Machine-learning estimates for materials that may not exist.

According to ML-r²SCAN+rVV10, a-Zr–Ti–Se (28 at.% Zr, 19 at.% Ti and 53 at.% Se) (remark: a learned potential made the glass) has a density ρ of 5.39 g/cm³. At the ML-r²SCAN+rVV10 level, a-AlTaOx (Al:Ta = 52:48) (remark: a learned potential made the glass) shows a density ρ of 5.89 g/cm³. According to ML-DFT-r2SCAN, amorphous Zr65Mo25Ge10 (remark: a learned potential made the glass) has a density ρ of 7.26 g/cm³. According to ML-r²SCAN+rVV10, a-WSnGeOx (W:Sn:Ge = 73:16:11) (remark: a learned potential made the glass) has a density ρ of 5.42 g/cm³. At the ML-r²SCAN+rVV10 level, a-Ge–Te–Se (28 at.% Ge, 6 at.% Te and 66 at.% Se) (remark: a learned potential made the glass) shows a density ρ of 4.22 g/cm³. At the ML-DFT-r2SCAN level, Fe–Ge–B amorphous alloy (66 at.% Fe, 7 at.% Ge and 27 at.% B) (remark: a learned potential made the glass) shows a density ρ of 7.26 g/cm³. At the ML-r²SCAN+rVV10 level, a-In–Ge–Se (25 at.% In, 12 at.% Ge and 63 at.% Se) (remark: a learned potential made the glass) shows a density ρ of 5.10 g/cm³. According to ML-r²SCAN+rVV10, a-Zr–Si–As–Te (18 at.% Zr, 32 at.% Si, 6 at.% As and 44 at.% Te) (remark: a learned potential made the glass) has a density ρ of 4.71 g/cm³.